Estimates for ideal, clean interfaces

We ran surrogate r²SCAN+rVV10 on the Ti3O(0001) (P-31c)/W(111) (Im-3m) interface and found that its work of interfacial separation is 5.16 J/m2. We ran surrogate r²SCAN+rVV10 on the Cu(111) (Fm-3m)/RuSb2(010) (Pnnm) interface (remark: this method failed a lab check: work of separation) and found that its work of interfacial separation is 1.94 J/m2. We ran surrogate r²SCAN+rVV10 on the ErAs(100) (Fm-3m)/TlErS2(0001) (R-3m) interface (remark: this method failed a lab check: work of separation) and found that its work of interfacial separation is 0.29 J/m2. We ran surrogate r²SCAN+rVV10 on the ScGe(001) (Cmcm)/CoSi2(110) (Fm-3m) interface and found that its work of interfacial separation is 2.48 J/m2. When P-62m Pd2Ge(10-10) on Fd-3m LaNi2(110) is calculated with surrogate r²SCAN+rVV10, the work of interfacial separation is 3.14 J/m2. We ran surrogate r²SCAN+rVV10 on Sb(0001) deposited on rhombohedral trifluoride-type AlF3(01−12) (remark: this method failed a lab check: a work of adhesion's change between two substrates) and found that its work of separation (WoS) is 0.23 J/m2. When Pm-3m BaSnO3(100) on P-3m1 CaMg2N2(0001) is calculated with surrogate r²SCAN+rVV10, the work of interfacial separation is 2.27 J/m2. We ran surrogate r²SCAN+rVV10 on Ibam V6Si5(011) on Pmn21 WTe2(001) and found that its work of interfacial separation is 0.95 J/m2. We ran surrogate r²SCAN+rVV10 on the GdNbO4(010) (C2/c)/RbErO2(10-14) (R-3m) interface and found that its work of interfacial separation is 0.93 J/m2. When Fd-3m ZrW2(110) on Pnma Ir2Si(001) is calculated with surrogate r²SCAN+rVV10, the work of interfacial separation is 5.81 J/m2. When Cmcm Y3Ge4(001) on P63mc MoN(10-11) is calculated with surrogate r²SCAN+rVV10, the work of interfacial separation is 3.07 J/m2. When P-6m2 WN(10-10) on Fm-3m Co2MnGa(100) is calculated with surrogate r²SCAN+rVV10, the work of interfacial separation is 3.83 J/m2. We ran surrogate r²SCAN+rVV10 on the RbHoSe2(11-20) (R-3m)/Mg2Sn(111) (Fm-3m) interface and found that its work of interfacial separation is 0.78 J/m2. We ran surrogate r²SCAN+rVV10 on P63/mmc Ti3AlC2(0001) on P63/mmc Er(10-11) and found that its work of interfacial separation is 3.18 J/m2. We ran surrogate r²SCAN+rVV10 on the Ta2O5(100) (C2/c)/ZnAl2O4(111) (Fd-3m) interface and found that its work of interfacial separation is 2.27 J/m2. We ran surrogate r²SCAN+rVV10 on the CuGaSe2(101) (I-42d)/Zn3Mo2O9(001) (P21/m) interface and found that its work of interfacial separation is 0.6 J/m2. We ran surrogate r²SCAN+rVV10 on the IrGe(011) (Pnma)/Sr3P4(010) (Fdd2) interface (remark: this method failed a lab check: work of separation) and found that its work of interfacial separation is 1.38 J/m2. We ran surrogate r²SCAN+rVV10 on the TiIr3(111) (Pm-3m)/La10Si8O3(10-10) (P6/mmm) interface and found that its work of interfacial separation is 3.46 J/m2. When the PtCoO2(01-12) (R-3m)/Ge3N4(10-10) (P31c) interface is calculated with surrogate r²SCAN+rVV10 (remark: this method failed a lab check: work of separation), the work of interfacial separation is 1.34 J/m2. When the Co2MnGa(110) (Fm-3m)/InSb(110) (F-43m) interface is calculated with surrogate r²SCAN+rVV10 (remark: this method failed a lab check: work of separation), the work of interfacial separation is 1.77 J/m2. We ran surrogate r²SCAN+rVV10 on the TiAl3(112) (I4/mmm)/AgInO2(11-20) (R-3m) interface (remark: this method failed a lab check: work of separation) and found that its work of interfacial separation is 2.4 J/m2. We ran surrogate r²SCAN+rVV10 on the Ni3P(110) (I-4)/InGaO3(10-10) (P63/mmc) interface (remark: this method failed a lab check: work of separation) and found that its work of interfacial separation is 1.21 J/m2. When Ce(111) deposited on C40-type TaSi2(11−21) is calculated with surrogate r²SCAN+rVV10 (remark: this method has passed no lab check, and failed one on pairs that react), the work of separation (WoS) is 3.06 J/m2. When the YAg(100) (Pm-3m)/MgCu2(100) (Fd-3m) interface is calculated with surrogate r²SCAN+rVV10, the work of interfacial separation is 2.82 J/m2.